# Estimates from a network trained on simulations for materials that may not exist

## La2TiO5 in P21/c
ML-r2SCAN meta-GGA results
vibrational free energy (298 K): 26 meV/atom